# A fitted model's guesses for possibly hypothetical materials (not simulated directly)

We ran ML-r2SCAN+rVV10 on SnAgAuGeS$_4$ (P2$_1$/c, monoclinic) and found that its Ranganathan–Ostoja-Starzewski anisotropy index is 2.23.
We ran ML-r2SCAN+U+rVV10 on Ni$_4$H$_6$CoO$_6$ (P2$_1$/c, monoclinic) and found that its Ranganathan–Ostoja-Starzewski anisotropy index is 0.44.
We ran ML-DFT-r2SCAN on Hf$_2$TiNi$_4$Ge$_4$ (Immm, orthorhombic) and found that its Ranganathan–Ostoja-Starzewski anisotropy index is 0.076.
When SrPdGa (I4/mmm) is calculated with ML-DFT-r2SCAN, the Ranganathan–Ostoja-Starzewski anisotropy index is 1.13.
When Ca3SeTe2 (P-3m1) is calculated with ML-r2SCAN+rVV10, the Ranganathan–Ostoja-Starzewski anisotropy index is 0.48.
When Fr$_3$MoH$_8$ (I$\bar{4}$2m, tetragonal) is calculated with ML-DFT-r2SCAN, the Ranganathan–Ostoja-Starzewski anisotropy index is 0.52.
We ran ML-DFT-r2SCAN on ZnGa$_{14}$Si (Amm2, orthorhombic) and found that its Ranganathan–Ostoja-Starzewski anisotropy index is 1.46.
When ScMoC$_2$ (R$\bar{3}$m, rhombohedral) is calculated with ML-DFT-r2SCAN, the Ranganathan–Ostoja-Starzewski anisotropy index is 0.118.
When Ba$_3$In$_3$Rh$_2$ (R$\bar{3}$, rhombohedral) is calculated with ML-DFT-r2SCAN, the Ranganathan–Ostoja-Starzewski anisotropy index is 1.25.
When CuInGeS4 (I-4) is calculated with ML-DFT-r2SCAN, the Ranganathan–Ostoja-Starzewski anisotropy index is 1.22.
We ran ML-DFT-r2SCAN on La$_5$AgZn$_4$ (P4/mmm, tetragonal) and found that its Ranganathan–Ostoja-Starzewski anisotropy index is 0.51.
We ran ML-DFT-r2SCAN on WMoSe$_6$ (Amm2, orthorhombic) and found that its Ranganathan–Ostoja-Starzewski anisotropy index is 3.9.
We ran ML-DFT-r2SCAN on Ti4GaSnMo2 (P-6m2) and found that its Ranganathan–Ostoja-Starzewski anisotropy index is 0.43.
When TcGeO$_4$ (P1, triclinic) is calculated with ML-r2SCAN+U, the Ranganathan–Ostoja-Starzewski anisotropy index is 1.15.
When BaTiSi$_2$O$_7$ (C2, monoclinic) is calculated with ML-DFT-r2SCAN, the Ranganathan–Ostoja-Starzewski anisotropy index is 0.90.
We ran ML-DFT-r2SCAN on SiV$_{15}$ (Pm$\bar{3}$m, cubic) and found that its Ranganathan–Ostoja-Starzewski anisotropy index is 0.38.
We ran ML-DFT-r2SCAN on KLi$_4$GaO$_4$ (P2$_1$/c, monoclinic) and found that its Ranganathan–Ostoja-Starzewski anisotropy index is 0.228.
When ZnGa$_2$Ni$_2$SnW$_2$ (R3m, rhombohedral) is calculated with ML-DFT-r2SCAN, the Ranganathan–Ostoja-Starzewski anisotropy index is 0.54.
When MoCoAs2 (P63/mmc) is calculated with ML-DFT-r2SCAN, the Ranganathan–Ostoja-Starzewski anisotropy index is 0.35.
When Y$_3$Hf (Imm2, orthorhombic) is calculated with ML-DFT-r2SCAN, the Ranganathan–Ostoja-Starzewski anisotropy index is 0.088.
When Ca2Mg6Si3 (P-62m) is calculated with ML-DFT-r2SCAN, the Ranganathan–Ostoja-Starzewski anisotropy index is 0.118.
We ran ML-DFT-r2SCAN on TaNbAgP (P2$_1$/m, monoclinic) and found that its Ranganathan–Ostoja-Starzewski anisotropy index is 0.98.
When Sr4Ca3Ni8Sb8As4Au2 (P-3m1) is calculated with ML-DFT-r2SCAN, the Ranganathan–Ostoja-Starzewski anisotropy index is 0.54.
When Ti$_3$V$_3$Pt$_2$ (R32, rhombohedral) is calculated with ML-DFT-r2SCAN, the Ranganathan–Ostoja-Starzewski anisotropy index is 0.120.
When CdMgTeSe (I212121) is calculated with ML-r2SCAN+rVV10, the Ranganathan–Ostoja-Starzewski anisotropy index is 1.28.
We ran ML-DFT-r2SCAN on Sn$_5$Ru$_3$Ge$_2$ (P3m1, trigonal) and found that its Ranganathan–Ostoja-Starzewski anisotropy index is 0.48.
We ran ML-DFT-r2SCAN on Ta$_2$V$_3$Pd (R$\bar{3}$m, rhombohedral) and found that its Ranganathan–Ostoja-Starzewski anisotropy index is 0.088.
We ran ML-DFT-r2SCAN on Cr$_4$Ge$_5$Mo$_3$C$_5$ (C2/m, monoclinic) and found that its Ranganathan–Ostoja-Starzewski anisotropy index is 0.220.
When Ta$_6$In$_3$S$_{11}$ (P4$_2$/mmc, tetragonal) is calculated with ML-DFT-r2SCAN, the Ranganathan–Ostoja-Starzewski anisotropy index is 2.15.
When Pd2Au7 (P-31m) is calculated with ML-DFT-r2SCAN, the Ranganathan–Ostoja-Starzewski anisotropy index is 1.13.
We ran ML-DFT-r2SCAN on SrAg$_6$Ga$_2$ (P4/mmm, tetragonal) and found that its Ranganathan–Ostoja-Starzewski anisotropy index is 1.92.
When CsScO$_2$ (Amm2, orthorhombic) is calculated with ML-DFT-r2SCAN, the Ranganathan–Ostoja-Starzewski anisotropy index is 6.2.